ML-HSE06 gives EuLiO4Ti(010) surface (Pbcm) (from the bulk band edges) a valence band maximum below the vacuum level of 6.86 eV. ML-r²SCAN+rVV10 predicts that SeTe2(11-20) surface (R3m) (from the bulk band edges) has a valence band maximum below the vacuum level of 5.24 eV. ML-r²SCAN predicts that AsOsS(001) surface (P2_1/c) (from the bulk band edges) has a valence band maximum below the vacuum level of 5.40 eV. ML-HSE06 gives the (201) surface of Ag2BeSnTe3S (Cm) (from the bulk band edges) a valence band maximum below the vacuum level of 5.47 eV.